Rough figures, taken from calculations and perturbed at random

approximate HSE06 run on cubic Sc2O3 in Ia-3, V_O-V_Sc complex (remark: the host may rearrange around v_O–v_Sc(+2)) finished: +2/-1 level, VBM-referenced = 1.08 eV